MgIrSc10 in Pmmm by ML-DFT (r2SCAN) → imaginary part of the relative permittivity at 633 nm 16.2
monoclinic Y$_6$AuPt$_5$ in C2/m, No. 12 by ML-r2SCAN+rVV10 → imaginary part of the relative permittivity at 633 nm 13.4
PtRu2H2 in P21/m by ML-DFT (r2SCAN) → imaginary part of the relative permittivity at 633 nm 28.8
Y2HfZn10Si4Rh2 in Immm by ML-DFT (r2SCAN) → imaginary part of the relative permittivity at 633 nm 22.2
rhombohedral Mg$_2$Pd$_3$Ir in R$\bar{3}$m, No. 166 by ML-DFT (r2SCAN) → imaginary part of the relative permittivity at 633 nm 22.0
cubic Y$_7$Ag in Fm$\bar{3}$m, No. 225 by ML-DFT (r2SCAN) → imaginary part of the relative permittivity at 633 nm 13.7
tetragonal InNi$_5$Ag$_6$Bi$_2$ in I4/mmm, No. 139 by ML-DFT (r2SCAN) → imaginary part of the relative permittivity at 633 nm 17.2
tetragonal Mn$_2$O$_2$Se in I4/mmm, No. 139 by ML-DFT (r2SCAN) → imaginary part of the relative permittivity at 633 nm 1.7
tetragonal Y$_5$Cu$_4$Al in P4/mmm, No. 123 by ML-DFT (r2SCAN) → imaginary part of the relative permittivity at 633 nm 12.0
orthorhombic TaNi$_2$Pt in Cmcm, No. 63 by ML-DFT (r2SCAN) → imaginary part of the relative permittivity at 633 nm 31.7
trigonal MgSiSnPd$_3$Au in P$\bar{3}$, No. 147 by ML-DFT (r2SCAN) → imaginary part of the relative permittivity at 633 nm 16.7
double perovskite Sr$_2$LuIrO$_6$ by ML-DFT (r2SCAN) → imaginary part of the relative permittivity at 633 nm 2.6
Cd2Se3 in R-3c by ML-DFT (r2SCAN) → imaginary part of the relative permittivity at 633 nm 3.6
tetragonal Ca$_5$Sn$_2$Te$_2$ in P4/mmm, No. 123 by ML-DFT (r2SCAN) → imaginary part of the relative permittivity at 633 nm 7.2
hexagonal Pt$_2$ZrIn in P6$_3$/mmc, No. 194 by ML-DFT (r2SCAN) → imaginary part of the relative permittivity at 633 nm 11.3
La2CuZn2P3 in P63/mmc by ML-DFT (r2SCAN) → imaginary part of the relative permittivity at 633 nm 12.4
tetragonal Sn$_5$Cu$_4$Ir in P4/mmm, No. 123 by ML-DFT (r2SCAN) → imaginary part of the relative permittivity at 633 nm 20.5
cubic YMgRu$_2$ in Fm$\bar{3}$m, No. 225 by ML-DFT (r2SCAN) → imaginary part of the relative permittivity at 633 nm 10.9
Zr21Al21Zn3CrAg7 in C2/m by ML-DFT (r2SCAN) → imaginary part of the relative permittivity at 633 nm 20.9
tetragonal Cr$_2$Ni$_9$As in P4/mmm, No. 123 by ML-DFT (r2SCAN) → imaginary part of the relative permittivity at 633 nm 31.2
YRhPt in Imma by ML-DFT (r2SCAN) → imaginary part of the relative permittivity at 633 nm 27.4
orthorhombic TiMn$_8$Ir$_5$ in Cmmm, No. 65 by ML-DFT (r2SCAN) → imaginary part of the relative permittivity at 633 nm 31.9
monoclinic HfPt$_9$ in C2/m, No. 12 by ML-DFT (r2SCAN) → imaginary part of the relative permittivity at 633 nm 24.7
trigonal Cr$_7$W$_2$ in P$\bar{3}$m1, No. 164 by ML-DFT (r2SCAN) → imaginary part of the relative permittivity at 633 nm 35.2